Estimated by a model fitted to DFT

estimated DFT-HSE06 predicts that Ge_{Si}–H_{i} in zinc-blende SiGe (F-43m) (alloy with ordered site occupancy) has a binding energy (positive if they attract) (Ge_Si(0) + H_i(-1) → Ge_Si–H_i(-1)) of 0.15 eV.

ML-DFT-HSE06 predicts that Sc_{Zn}–Be_{i} in wurtzite zinc(II) oxide (remark: shallow levels aren't counted) has a transition level above valence band (+3/+1) of 2.29 eV.

ML-DFT-HSE06 gives In_{W}–V_{Se} in 2H-tungsten(IV) selenide a binding energy (positive if they attract) (In_W(-2) + v_Se(0) → In_W–v_Se(-2)) of 0.59 eV.

ML-estimated DFT-r2SCAN predicts that P migration by the interstitial mechanism in Si3N4 (P63/m) (β-phase, charge +3) has a migration barrier of 0.67 eV.

ML-DFT-r2SCAN gives the Mg–vacancy pair moving on the N sublattice in rock-salt zirconium mononitride (Fm-3m) a migration barrier of 3.63 eV.

surrogate DFT-HSE06 predicts that In_{Ga}–W_{Ga} in wurtzite gallium(III) nitride has a binding energy (positive if they attract) (In_Ga(0) + W_Ga(0) → In_Ga–W_Ga(0)) of 0.05 eV.

ML-DFT-HSE06 predicts that substitutional In on the La site complexed with vanadium at an interstitial site in hexagonal lanthanum(III) oxide has a binding energy (positive if they attract) (between neutral defects) of 0.69 eV.

ML-predicted DFT-HSE06 predicts that N_{O}–O_{i} in alpha-quartz silicon dioxide has a binding energy (positive if they attract) (between neutral defects) of 2.02 eV.